ML estimates for real and hypothetical materials.

1. La2Mn3ZnGe4 in P-4m2, (112) surface: ML-DFT-r2SCAN surface formation energy 1.02 J/m²
2. a-Ti0.9Y0.1O1.95 in contact with single-layer MoS2: ML-r2SCAN with hybrid band edges (remark: a learned potential made the glass; this method failed a lab check) electron injection barrier 0.61 eV